Neither calculated nor measured, every value below is a machine-learned model's estimate of what the named method would find. Some random noise has been added.

Estimated binding energy of the complex for neutral defects (energy released on pairing) for Ga on Zn's site next to Sb on S's site in zinc-blende ZnS (F-43m) (surrogate HSE06 hybrid DFT): 3.03 eV.
The binding energy of the complex (neutral pair from neutral constituents, energy released on pairing) obtained with surrogate HSE06 hybrid DFT for the (Ge<sub>Al</sub>–Ti<sub>i</sub>) defect complex in wurtzite AlN is 0.3 eV.
This section concerns a Se-for-N substitution complexed with a Cl interstitial defect (Se(N)–Cl(i)) in boron nitride (F-43m, No. 216), whose binding energy (positive if they attract) (between neutral defects) in surrogate HSE06 hybrid DFT is 3.6 eV.
System: v_Zn–Bi_Zn in wurtzite zinc oxide (P6₃mc, No. 186); functional: surrogate HSE06 hybrid DFT; pair binding energy (neutral defects, energy cost of separating the pair): 3.2 eV.
